According to ML-r2SCAN+rVV10, Ca2NdInTe4 (P2/m) (at 300 K) has a frequency below which heat is carried (90%) of 89 cm-1.

According to ML-r2SCAN+rVV10, ReMoSe4 (P-6m2) (calculated at 300 K) has a frequency below which heat is carried (90%) of 115 cm-1.

At the ML-r2SCAN+rVV10 level, Zn2InGaCu2Se3S3 (P-3m1) (at 300 K) shows a frequency below which heat is carried (90%) of 78 cm-1.

At the ML-DFT-r2SCAN level, CaLa2SnO6 (R3) (calculated at 300 K) shows a frequency below which heat is carried (90%) of 160 cm-1.

At the ML-DFT-r2SCAN level, YSc3Ta2Te6Se6 (C2/c) (at 300 K) shows a frequency below which heat is carried (90%) of 92 cm-1.

According to ML-DFT-r2SCAN, CoNbNi2Si2 (R3m) (at 300 K) has a frequency below which heat is carried (90%) of 195 cm-1.

At the ML-DFT-r2SCAN level, Rb2Li5B7O14 (Ama2) (calculated at 300 K) shows a frequency below which heat is carried (90%) of 346 cm-1.

At the ML-r2SCAN+U level, Na3Co2F7 (C2) (at 300 K) shows a frequency below which heat is carried (90%) of 238 cm-1.

At the ML-DFT-r2SCAN level, SrCa2F6 (Cm) (calculated at 300 K) shows a frequency below which heat is carried (90%) of 227 cm-1.

At the ML-r2SCAN+rVV10 level, ordered Na0.5K0.5ZnSb (P-3m1) (calculated at 300 K) shows a frequency below which heat is carried (90%) of 104 cm-1.

According to ML-r2SCAN+rVV10, In3AsSe3 (Cm) (calculated at 300 K) has a frequency below which heat is carried (90%) of 77 cm-1.

At the ML-DFT-r2SCAN level, Cs5GeAs3 (Pnma) (at 300 K) shows a frequency below which heat is carried (90%) of 67.4 cm-1.

According to ML-r2SCAN+U, NiSn(CoO3)2 (R-3) (calculated at 300 K) has a frequency below which heat is carried (90%) of 203 cm-1.

According to ML-r2SCAN+rVV10, ordered AlSb0.5P0.5 (P-4m2) (calculated at 300 K) has a frequency below which heat is carried (90%) of 123 cm-1.

According to ML-DFT-r2SCAN, NiAl2O4 (P63) (at 300 K) has a frequency below which heat is carried (90%) of 232 cm-1.

At the ML-DFT-r2SCAN level, Li3GaSe3 (Pnma) (calculated at 300 K) shows a frequency below which heat is carried (90%) of 80 cm-1.